Estimates, from a fitted model

Columns: ML-estimated bulk modulus [GPa]; ML-estimated thermal conductivity [W/(m K)]
TiIr2: 272 22
Hf2Sr3BrF13: 62 1.3
Rh0.67Se1.92Te0.08: 91 3.1
Pt10Ti2Rb: 191 17
Si2Ni4H2O9: 122 5.7
Co3In2Sm3As6P2: 88 5.4
Bi0.22Sb1.78Te3: 37.6 1.2
Ta2F8O (No. 13): 26.1 1.4
Zr0.64Y0.36O1.971: 163 3.0
Bi2Hg2Be: 38.6 8
BiCo: 107 16
Mg2NiCl6: 25.5 2.8
Mg3Na6Ge2S10: 35.0 1.3
Nb2Se2.94Tl0.06: 83 1.6
PbAl1.6Fe0.4Si2O8: 89 2.5
CrCO3 (No. 167): 127 10